Estimated by a model fitted to DFT

## Ge (germanium), Te(Ge)-Mn(i) pair
ML-estimated HSE results
remark: shallow levels aren't counted
transition level above valence band (+3/+2): 0.1 eV

## HfZrO4 in Pc, B on Hf's site next to interstitial H, an ordered alloy
ML-estimated HSE results
remark: shallow levels aren't counted
transition level above valence band (+1/0): 0.77 eV

## alpha-quartz SiO2 in P3221, Be on Si's site next to Zr on Si's site
ML-estimated HSE results
remark: shallow levels aren't counted
transition level above valence band (-1/-2): 3.33 eV

## C in Fd-3m, Sn on C's site next to interstitial Cr
surrogate HSE results
remark: shallow levels aren't counted
transition level above valence band (+2/+1): 1.73 eV

## Si (silicon), Co(i)-F(i) pair
ML-HSE results
remark: shallow levels aren't counted
transition level above valence band (+2/0): 0.26 eV

## monoclinic zirconium dioxide, v(Zr)-v(Zr) pair
estimated HSE results
remark: shallow levels aren't counted
transition level above valence band (-1/-2): 1.79 eV

## alpha-Al2O3 in R-3c, Be on Al's site next to N on O's site
surrogate HSE results
remark: shallow levels aren't counted
transition level above valence band (+3/+2): 0.86 eV

## anatase titanium dioxide in No. 141, P(O)-Si(Ti) pair
ML-HSE results
remark: shallow levels aren't counted
transition level above valence band (+7/+5): 1.72 eV

## rhombohedral LaAlO3 in R-3c, S on O's site next to interstitial Cu
ML-estimated HSE results
remark: shallow levels aren't counted
transition level above valence band (+4/+2): 1.2 eV

## MgO in Fm-3m, In on Mg's site next to N on O's site
estimated HSE results
remark: shallow levels aren't counted
transition level above valence band (+1/0): 1.6 eV

## CuAu-I ordered In0.5Ga0.5As in No. 115, Mg(Ga)-Na(Ga) pair, an ordered alloy
ML-predicted HSE results
remark: shallow levels aren't counted
transition level above valence band (0/-1): 0.13 eV

## monoclinic HfO2 in P21/c, La on Hf's site next to interstitial Co
surrogate HSE results
remark: shallow levels aren't counted
transition level above valence band (+2/+1): 1.6 eV

## α-quartz germania in No. 152, Li(Ge)-Lu(Ge) pair
surrogate HSE results
remark: shallow levels aren't counted
transition level above valence band (-2/-3): 4.31 eV

## beta-gallium(III) oxide in No. 12, Mo(Ga)-Sc(Ga) pair
ML-predicted HSE results
remark: shallow levels aren't counted
transition level above valence band (+3/+2): 1.34 eV

## c-boron nitride, substitutional zinc on the boron site adjacent to manganese at an interstitial site
ML-estimated HSE results
remark: shallow levels aren't counted
transition level above valence band (0/-1): 4.92 eV

## 3C-silicon carbide in No. 216, B(C)-Cl(C) pair
ML-HSE results
remark: shallow levels aren't counted
transition level above valence band (+2/+1): 1.78 eV

## bixbyite In2O3 in Ia-3, Na on In's site next to P on O's site
ML-estimated HSE results
remark: shallow levels aren't counted
transition level above valence band (+4/+3): 1.37 eV

## HfSiO4 in I41/amd, Ge on Si's site next to P on O's site
estimated HSE results
remark: shallow levels aren't counted
transition level above valence band (-1/-3): 6.32 eV

## 2H-molybdenum disulphide, Ga(Mo)-Ta(Mo) pair
estimated HSE results
remark: shallow levels aren't counted
transition level above valence band (0/-1): 0.12 eV

## wurtzite beryllium oxide, P(Be)-v(O) pair
ML-estimated HSE results
remark: shallow levels aren't counted
transition level above valence band (+1/0): 6.31 eV

## cubic boron arsenide, Na(B)-Ta(B) pair
ML-estimated HSE results
remark: shallow levels aren't counted
transition level above valence band (+2/+1): 0.17 eV

## ZnO (zinc oxide), Cu(Zn)-Ge(Zn) pair
ML-HSE results
remark: shallow levels aren't counted
transition level above valence band (+2/+1): 1.89 eV

## cubic yttria, La(Y)-Ti(Y) pair
ML-estimated HSE results
remark: shallow levels aren't counted
transition level above valence band (0/-1): 5 eV

## InGaZnO4 (IGZO) in No. 10, Mg(Ga)-Zr(Ga) pair, an ordered alloy
ML-estimated HSE results
remark: shallow levels aren't counted
transition level above valence band (+1/0): 0.08 eV